These calculated values have been blurred a little, so none is exact.

Approximate r²SCAN activation energy of diffusion for V_Au-mediated Ru_Au diffusion in gold (Fm-3m, fcc): about 1.4 eV.
Within the approximate r2SCAN with HSE06 band edges approximation, the hole barrier for ZrOs on 6H-SiC(0001) (remark: this method failed its lab check) takes the value 1.24 eV.
At the approximate r2SCAN+rVV10 with HSE06 band edges level, the valence offset (film less substrate) for the tetragonal PbTiO₃(100)/cubic CsPbBr₃(110) interface is about -1.0 eV.
At the approximate r²SCAN level, the segregation energy (from the interior of Al0.25Ga0.75As) for an interstitial copper atom at the interface of Al₀.₂₅Ga₀.₇₅As grown on (001)-oriented GaAs (1.56×10¹⁴/cm²) is -0.05 eV.
Based on approximate r²SCAN, the segregation energy (from the interior of Si) for F as an interstitial at the interface of Si0.75Ge0.25 on Si(110) (0.6×10¹⁴ per cm²) (remark: the alloy is an ordered stand-in) is estimated at about 0.0 eV.
If approximate r²SCAN is used for a H–Sn defect pair (Hᵢ–Sn_Ga) in cubic gallium monoarsenide, the resulting binding energy (positive if they attract) (Sn_Ga(+1) + H_i(+1) → Sn_Ga–H_i(+2)) is about -0.38 eV.
